Calculated results with some random noise added

Crystal, System, Theory, Result
m-ZrO2, Y–Y complex (Y(Zr)–Y(Zr)), approximate HSE, binding energy (positive if they attract) (Y_Zr(0) + Y_Zr(0) → Y_Zr–Y_Zr(0)) 0.71 eV
w-AlN, Ga–Li complex (Ga(Al)–Li(Al)), approximate HSE, binding energy (positive if they attract) (Ga_Al(0) + Li_Al(-2) → Ga_Al–Li_Al(-2)) -0.1 eV